In0.3125Ga0.6875As0.3125Sb0.6875–GaSb heterointerface on InP(001) | ML-HSE06 + spin-orbit coupling (remark: this method failed a lab check) | conduction band step from In0.3125Ga0.6875As0.3125Sb0.6875 to GaSb 0.43 eV
Cl4La3P4 (Immm) | ML-r2SCAN | ΔE_f -1.84 eV per atom
amorphous Ti46Hf35Al19 oxide | ML-r2SCAN with HSE06's shift (remark: a learned potential made the glass; this method failed a lab check) | estimated E_g (Tauc) 4.21 eV
trigonal Al35Si2P35 (P3m1, #156) | ML-r2SCAN | m_h* 1.50 mₑ
monoclinic NiMn3As4 (Pm, #6) | ML-r2SCAN | free-carrier plasma frequency 3.17 eV
monoclinic PtLa2CaO6 (P21/c, #14), Ca_i migration, ion charge: 1, path: the easiest | ML-HSE06 on a learned potential's paths | migration barrier 0.60 eV
orthorhombic NiTi3B3 (Cmcm, #63) | ML-r2SCAN | estimated band gap 0.00 eV
rhombohedral TiSnPb2O6 (R3m, #160) | ML-HSE06 | total (electronic + ionic) dielectric constant 106